Calculated results with some random noise added

hexagonal La2O3 (P-3m1), nearest-neighbour pair of one O atom in an interstitial position and Si on the La sublattice by approximate HSE06 → +3/+2 charge-state transition energy above the VBM 0.72 eV
monoclinic HfO2, F on O's site next to Sc on Hf's site by approximate HSE06 → transition level above valence band (+1/0) 0.18 eV
wurtzite AlN, beryllium substituting for aluminum paired with the aluminum vacancy by approximate HSE06 (remark: Be_Al–v_Al(-4) may not be converged; Be_Al–v_Al can rearrange into a lower defect) → ε(-3/-4) above the valence band maximum 3.68 eV
C (Fd-3m), substitutional S on the C site immediately neighbouring P substituting for C by approximate HSE06 → +2/+1 charge-state transition energy above the VBM 1.87 eV
baddeleyite (ZrO2), Ti on the Zr site next to a F_i interstitial by approximate HSE06 (remark: Ti_Zr–F_i can rearrange into a lower defect) → -1/-2 level relative to the VBM 4.01 eV
fluorite CaF2, O on F's site next to a vacancy of F by approximate HSE06 → transition level above valence band (+1/0) 4.07 eV
bixbyite Y2O3, vacancy on the O sublattice next to one Hf atom in place of a host Y atom by approximate HSE06 → (-1/-2) level measured from the valence band maximum 5.63 eV
Hf0.5Zr0.5O2 in hafnia's polar orthorhombic form, with Hf and Zr in alternate (001) planes, substitutional Mg on the Hf site adjacent to Ta on the Hf sublattice by approximate HSE06 (remark: the host may rearrange around Mg_Hf–Ta_Hf(+1)) → ε(+1/0) − E_V 0.94 eV
4H-SiC (P63mc), Mg on Si's site next to interstitial O by approximate HSE06 → transition level above valence band (-1/-2) 2.91 eV
CuAu-I ordered InGaAs2 (P-4m2), Zn at a site normally held by Ga immediately neighbouring one C atom in place of a host As atom, an ordered alloy by approximate HSE06 (remark: at or just beyond a band edge in HSE06) → transition level above valence band (-1/-2) -0.16 eV
rhombohedral LaAlO3, Ca on the La sublattice paired with Mg on the Al sublattice at nearest-neighbour distance by approximate HSE06 → ε(0/-2) above the valence band maximum 0.87 eV
sapphire (Al2O3), Ga_Al-V_Al complex by approximate HSE06 (remark: Ga_Al–v_Al can rearrange into a lower defect) → transition level above valence band (-2/-3) 2.05 eV